Surrogate-model predictions

Calculations on Dy(101̄1) [P6₃/mmc]/Ti₅Si₃(0001) [P6₃/mcm] with surrogate r2SCAN+rVV10 yield a work of separation of 2.8 J/m².
Calculations on Pr(0001) [P6₃/mmc]/Tl₂PtCl₆(110) [Fm3̄m] with surrogate r2SCAN+rVV10 (remark: this method failed a lab check: work of separation) yield a work of separation of 2.6 J/m².
Calculations on Pnma Co2Si(001) on Im-3m V(111) with surrogate r2SCAN+rVV10 yield a work of separation of 5.6 J/m².
Calculations on Ta₂B(001) [I4/mcm]/Al(100) [Fm3̄m] with surrogate r2SCAN+rVV10 yield a work of separation of 4 J/m².
Calculations on B₆P(011̄2) [R3̄m]/K₂S(111) [Fm3̄m] with surrogate r2SCAN+rVV10 yield a work of separation of 0.3 J/m².
With surrogate r2SCAN+rVV10, we obtain for ZrTe₂(0001) [P3̄m1]/SiO₂(001) [P4₁2₁2] (remark: this method failed a lab check: work of separation) a work of separation of 0.4 J/m².
With surrogate r2SCAN+rVV10, we obtain for HfIr₃(111) [Pm3̄m]/IrGe₄(0001) [P3₁21] a work of separation of 3.6 J/m².
With surrogate r2SCAN+rVV10, we obtain for ThNi₂(0001) [P6/mmm]/Pt₂Si(112) [I4/mmm] a work of separation of 3.7 J/m².
With surrogate r2SCAN+rVV10, we obtain for GaAs(100) [F4̄3m]/Au₂O₃(110) [Fdd2] a work of separation of 3.9 J/m².
Calculations on CaAg(010) [Cmcm]/BaAg₂(112) [Imma] with surrogate r2SCAN+rVV10 yield a work of separation of 1.1 J/m².
Calculations on RbLuS₂(101̄4) [R3̄m]/CsO(011) [Immm] with surrogate r2SCAN+rVV10 yield a work of separation of 0.3 J/m².
Calculations on Fd-3m LuRh2(100) on P63/mcm Ti5Si3(0001) with surrogate r2SCAN+rVV10 yield a work of separation of 4.7 J/m².